Properties predicted by machine learning for materials that may not exist (not first-principles results)

ML-r2SCAN gives Ni3Co2Cu intermetallic [Cmmm, No. 65] an ε2^inter(0.75 eV) of 45.9.

ML-r2SCAN gives Sc2LaAs (scandium lanthanum arsenide) [P6_3/mmc, No. 194] an ε2^inter(0.75 eV) of 35.1.

ML-r2SCAN+rVV10 predicts that BaZnSnBi intermetallic [I4/mmm, No. 139] has an ε2^inter(0.75 eV) of 20.0.

ML-r2SCAN gives GdSc7Si2Ni3 [P6/mmm, No. 191] an ε2^inter(0.75 eV) of 41.4.

ML-r2SCAN+rVV10 predicts that ZrTi2Se6 [R-3m] has an ε2^inter(0.75 eV) of 4.00.

ML-r2SCAN predicts that Sc5Pd intermetallic [P2_1/m, No. 11] has an ε2^inter(0.75 eV) of 39.7.

ML-r2SCAN+rVV10 predicts that Gd2OAu [P4/nmm] has an ε2^inter(0.75 eV) of 32.4.

ML-r2SCAN gives SrLaCu3 intermetallic [Cmcm, No. 63] an ε2^inter(0.75 eV) of 51.